Machine-learning estimates, not calculations

R-3 ZnPtF₆(01-12) covered by Pnma BaBr₂(001) was studied in ML-estimated r2SCAN+rVV10, where its work of separation equals 0.37 J/m².
Within ML-estimated r2SCAN+rVV10, R-3m KPrS₂(10-14) covered by R-3c LaCuO₃(01-12) (remark: this method failed a lab check: work of separation) is found to have a work of separation of 1.69 J/m².
Fd-3m HfMo₂(100) covered by R-3m Y₂C(10-14) was studied in ML-estimated r2SCAN+rVV10, where its work of separation equals 3.39 J/m².
Within ML-estimated r2SCAN+rVV10, R-3m B₁₃C₂(01-15) covered by Pm-3m ThTe(110) is found to have a work of separation of 3.05 J/m².
Within ML-estimated r2SCAN+rVV10, Pn-3m Cu2O(110) on F-43m GaSb(110) is found to have a work of separation of 1.04 J/m².
Within ML-estimated r2SCAN+rVV10, Fm-3m NaBr(100) covered by Pnma SrNbO₃(101) (remark: this method failed a lab check: work of separation) is found to have a work of separation of 1.01 J/m².
Fd-3m YPt₂(110) covered by P4/mmm FePt(100) was studied in ML-estimated r2SCAN+rVV10, where its work of separation equals 4.27 J/m².
Within ML-estimated r2SCAN+rVV10, Fm-3m GeTe(110) covered by P6₃/mmc Hf(10-11) (remark: this method failed a lab check: work of separation) is found to have a work of separation of 2.35 J/m².
Cmc2₁ SrBi₂Ta₂O₉(100) covered by Fd-3m HfW₂(100) was studied in ML-estimated r2SCAN+rVV10 (remark: this method failed a lab check: work of separation), where its work of separation equals 4.74 J/m².
Within ML-estimated r2SCAN+rVV10, P2₁/c NdS₂(100) covered by Pnma LaAsTe(001) is found to have a work of separation of 1.11 J/m².
P6₃/mmc Ti₂InN(0001) covered by Fd-3m LaPt₂(110) was studied in ML-estimated r2SCAN+rVV10, where its work of separation equals 4.08 J/m².
Within ML-estimated r2SCAN+rVV10, Pm-3m CuAu3(100) on P-6m2 TaN(10-10) is found to have a work of separation of 1.91 J/m².